Estimates, from a fitted model

For each compound: ML-estimated volume per atom [Å³]; ML-estimated incompressibility [GPa]
F₂O₂SnSr₂: 17.46, 55
NbGeCu: 14.78, 162
Mo6H20I9Br14: 22.0, 12.7
As₂AuTb: 20.1, 94
H₂MgO₄Si₂: 13.07, 31.4
Cd3SbH6IrO10: 10.33, 83
Al₂Cd₃Ge₃O₁₂: 10.91, 162
As₃GdNa₃O₁₅Sr₃: 14.30, 77